Estimates for ideal, clean interfaces

We ran estimated r²SCAN+rVV10 on Ge$_{3}$N$_{4}$(10-10)/BiOBr(001) and found that its work of separation W$_{sep}$ is 0.38 J m-2.
When BaSnO$_{3}$(110)/ZnSe(100) is calculated with estimated r²SCAN+rVV10, the work of separation W$_{sep}$ is 0.89 J m-2.
We ran estimated r²SCAN+rVV10 on Mo(111)/Sb$_{2}$Te(0001) and found that its work of separation W$_{sep}$ is 2.82 J m-2.
We ran estimated r²SCAN+rVV10 on Zn(0001) on TiSi-ended Ti5Si3(10−11) (Mn5Si3 structure) (remark: this method has passed no lab check, and failed one on pairs that react) and found that its work of separation W$_{sep}$ is 2.43 J m-2.
We ran estimated r²SCAN+rVV10 on Tb(10-11)/Zr(10-10) and found that its work of separation W$_{sep}$ is 2.59 J m-2.
We ran estimated r²SCAN+rVV10 on P6/mmm HfB2(0001) on R-3m Bi(01-12) and found that its work of separation W$_{sep}$ is 2.88 J m-2.
We ran estimated r²SCAN+rVV10 on Pm-3n Nb3Ge(110) on P21/m Zn3Mo2O9(001) (remark: this method failed a lab check: work of separation) and found that its work of separation W$_{sep}$ is 2.4 J m-2.
When Mo$_{2}$C(010)/InN(10-10) is calculated with estimated r²SCAN+rVV10 (remark: this method failed a lab check: work of separation), the work of separation W$_{sep}$ is 3.01 J m-2.
When C2/m TiO(20-1) on P4/nmm TaMoN(001) is calculated with estimated r²SCAN+rVV10, the work of separation W$_{sep}$ is 1.64 J m-2.
When TaO$_{2}$(101)/Cd(0001) is calculated with estimated r²SCAN+rVV10, the work of separation W$_{sep}$ is 0.79 J m-2.
We ran estimated r²SCAN+rVV10 on F-43m AlSb(110) on P63/mmc BaAgP(10-10) and found that its work of separation W$_{sep}$ is 0.87 J m-2.
When cubic ZnS(111)B/RbLaO$_{2}$(0001) is calculated with estimated r²SCAN+rVV10, the work of separation W$_{sep}$ is 0.41 J m-2.
When Mg$_{2}$Sn(110)/SiO$_{2}$(100) [P4$_{1}$2$_{1}$2] is calculated with estimated r²SCAN+rVV10, the work of separation W$_{sep}$ is 2.64 J m-2.
When Au(100)/BaMg$_{2}$Sb$_{2}$(0001) is calculated with estimated r²SCAN+rVV10 (remark: this method failed a lab check: work of separation), the work of separation W$_{sep}$ is 1.53 J m-2.
When BaAg$_{5}$(0001)/LaPd$_{3}$(111) is calculated with estimated r²SCAN+rVV10, the work of separation W$_{sep}$ is 2.23 J m-2.
When TiRu(111)/LuRh$_{2}$(111) is calculated with estimated r²SCAN+rVV10, the work of separation W$_{sep}$ is 4.29 J m-2.